Estimates from a network trained on simulations for possibly hypothetical materials

ZrTl$_{4}$As$_{6}$S$_{13}$ (P1) / ML-r2SCAN + SOC / r2SCAN band gap with spin-orbit coupling 1.69 eV
FrInS$_{2}$ (C2/c) / ML-r2SCAN + SOC / r2SCAN band gap with spin-orbit coupling 2.73 eV